crystal, space group, system, functional, remark, result
trigonal Ge2Sb2Te5(0001) on top of monoclinic AlNbO4(20-1), -, -, ML-r2SCAN+rVV10, this method failed a lab check, work of separation 0.3 J m⁻²
Zr0.4Si0.37Hf0.23O2 glass, -, -, ML-r2SCAN+rVV10, a learned potential made the glass, formation energy per atom -3.4 eV atom⁻¹
Mo5Ru3Ti2, "P4/mmm, #123", -, ML-DFT-r2SCAN, -, shear elastic modulus 99 GPa
Fe3Si on AlGaAs2(110), -, -, ML-DFT-r2SCAN, -, interfacial energy σ 2.2 J m⁻²
MgAl2ZrN4, "Pc, #7", zirconium antisite on the aluminum site, ML-DFT-HSE06, further charges may be stable, (0/1−) acceptor level above the valence band 4.3 eV
PSbO5, C2/c, -, ML-DFT-HSE06, -, ε_inf 2.9
CuGe2Br6, P-1, (011) surface, ML-r2SCAN+rVV10, -, surface energy per unit area 0.2 J m⁻²
NbRh on 3C-SiC(110), -, -, ML-DFT-r2SCAN, -, interfacial energy σ 1.7 J m⁻²